{"formula": "ML arsenene supported on Cr(100)", "xc": "ML-r²SCAN+rVV10", "work of separation without relaxation [J/m^2]": 4.87}
{"formula": "monolayer BiOI on NbS2", "xc": "ML-r²SCAN+rVV10", "work of separation without relaxation [J/m^2]": 0.25}
{"formula": "ML WSe₂ supported on NbSe₂", "xc": "ML-r²SCAN+rVV10", "work of separation without relaxation [J/m^2]": 0.32}
{"formula": "ML SnS supported on Zn(101̄0)", "xc": "ML-r²SCAN+rVV10", "work of separation without relaxation [J/m^2]": 0.52}
{"formula": "ML PtTe₂ supported on As(0001)", "xc": "ML-r²SCAN+rVV10", "work of separation without relaxation [J/m^2]": 0.30}
{"formula": "ML WSi₂N₄ supported on Fe(110)", "xc": "ML-r²SCAN+rVV10", "work of separation without relaxation [J/m^2]": 0.44}
{"formula": "monolayer MoTe2 on ZrN(100)", "xc": "ML-r²SCAN+rVV10", "work of separation without relaxation [J/m^2]": 1.23}
{"formula": "ML MoSSe (Se side down) supported on Ta₂Se", "xc": "ML-r²SCAN+rVV10", "work of separation without relaxation [J/m^2]": 0.34}
{"formula": "ML α-In₂Se₃ (octahedral In down) supported on Os(101̄0)", "xc": "ML-r²SCAN+rVV10", "work of separation without relaxation [J/m^2]": 3.94}
{"formula": "monolayer SnS on HfN(100)", "xc": "ML-r²SCAN+rVV10", "work of separation without relaxation [J/m^2]": 1.93}
{"formula": "ML α-In₂Se₃ (octahedral In down) supported on Ag(100)", "xc": "ML-r²SCAN+rVV10", "work of separation without relaxation [J/m^2]": 0.91}
{"formula": "ML HfSe₂ supported on Cu(111)", "xc": "ML-r²SCAN+rVV10", "work of separation without relaxation [J/m^2]": 0.88}
{"formula": "ML PtSe₂ supported on VSe₂", "xc": "ML-r²SCAN+rVV10", "work of separation without relaxation [J/m^2]": 0.30}
{"formula": "monolayer ZrS3 on Pt3Sn(111)", "xc": "ML-r²SCAN+rVV10", "work of separation without relaxation [J/m^2]": 0.86}
{"formula": "ML PdSe₂ supported on Mo(110)", "xc": "ML-r²SCAN+rVV10", "work of separation without relaxation [J/m^2]": 4.63}
{"formula": "monolayer Sb2Te3 on MoSi2(110)", "xc": "ML-r²SCAN+rVV10", "work of separation without relaxation [J/m^2]": 1.23}
{"formula": "monolayer MoS2 on Cr(110)", "xc": "ML-r²SCAN+rVV10", "work of separation without relaxation [J/m^2]": 2.08}
{"formula": "ML MoSe₂ supported on NiTe₂", "xc": "ML-r²SCAN+rVV10", "work of separation without relaxation [J/m^2]": 0.30}
{"formula": "monolayer GaTe on Ta2Se", "xc": "ML-r²SCAN+rVV10", "work of separation without relaxation [J/m^2]": 0.27}
{"formula": "ML Bi₂Te₃ supported on Pb(111)", "xc": "ML-r²SCAN+rVV10", "work of separation without relaxation [J/m^2]": 0.43}
{"formula": "ML PtSe₂ supported on Cd(101̄0)", "xc": "ML-r²SCAN+rVV10", "work of separation without relaxation [J/m^2]": 0.50}
{"formula": "monolayer GaSe on ZrSiSe", "xc": "ML-r²SCAN+rVV10", "work of separation without relaxation [J/m^2]": 0.26}
{"formula": "monolayer GaS on RuAl(110)", "xc": "ML-r²SCAN+rVV10", "work of separation without relaxation [J/m^2]": 1.20}
{"formula": "ML WSe₂ supported on IrTe₂", "xc": "ML-r²SCAN+rVV10", "work of separation without relaxation [J/m^2]": 0.32}
{"formula": "ML TiS₃ supported on TiC(100)", "xc": "ML-r²SCAN+rVV10", "work of separation without relaxation [J/m^2]": 0.50}
{"formula": "ML WSSe (S side down) supported on Ca₂N", "xc": "ML-r²SCAN+rVV10", "work of separation without relaxation [J/m^2]": 1.66}
{"formula": "monolayer HfS2 on Cu(111)", "xc": "ML-r²SCAN+rVV10", "work of separation without relaxation [J/m^2]": 0.96}
{"formula": "ML PtS₂ supported on Zr(0001)", "xc": "ML-r²SCAN+rVV10", "work of separation without relaxation [J/m^2]": 5.17}
{"formula": "ML InSe supported on V(110)", "xc": "ML-r²SCAN+rVV10", "work of separation without relaxation [J/m^2]": 4.69}
{"formula": "ML GaSe supported on TiC(100)", "xc": "ML-r²SCAN+rVV10", "work of separation without relaxation [J/m^2]": 0.40}
{"formula": "ML MoS₂ supported on PdBi₂", "xc": "ML-r²SCAN+rVV10", "work of separation without relaxation [J/m^2]": 0.37}
{"formula": "ML MoTe₂ supported on NbS₂", "xc": "ML-r²SCAN+rVV10", "work of separation without relaxation [J/m^2]": 0.37}